crystal, space group, theory, remark, result
Pb15H10FNOS2, P-1, ML-r2SCAN+rVV10, -, splitting between the lowest and second-lowest conduction bands 0.3 eV
Cd(0001) on TiSi-ended Ti5Si3(10−11) (Mn5Si3 structure), -, ML-r2SCAN+rVV10, this method failed a lab check, θ_c 0 degrees